Machine-learning estimates, not calculations

According to estimated r2SCAN+rVV10, a CuAlS2(101) [I-42d]/Te(10-10) [P3_121] stack has a work of separation of 0.4 J/m².
At the estimated r2SCAN+rVV10 level, a FeNi3(111) [Pm-3m]/WN(0001) [P-6m2] stack shows a work of separation of 5.5 J/m².
According to estimated r2SCAN+rVV10, a NiAs(10-11) [P6_3/mmc]/IrO2(101) [P4_2/mnm] stack has a work of separation of 2 J/m².
At the estimated r2SCAN+rVV10 level, a LuS(100) [Fm-3m]/Ti3AlC2(0001) [P6_3/mmc] stack shows a work of separation of 2.4 J/m².
At the estimated r2SCAN+rVV10 level, a PtCoO2(01-12) [R-3m]/GdVO4(100) [I4_1/amd] stack (remark: this method failed a lab check: work of separation) shows a work of separation of 1.3 J/m².
At the estimated r2SCAN+rVV10 level, a Na2HgO2(001) [I4/mmm]/CaO(100) [Fm-3m] stack shows a work of separation of 1.3 J/m².
According to estimated r2SCAN+rVV10, a TbMg(110) [Pm-3m]/Sr2SnS4(100) [Ama2] stack (remark: this method failed a lab check: work of separation) has a work of separation of 1.4 J/m².
At the estimated r2SCAN+rVV10 level, a MgB2(0001) [P6/mmm]/Cu2ZnGeSe4(103) [I-42m] stack (remark: this method failed a lab check: work of separation) shows a work of separation of 1.5 J/m².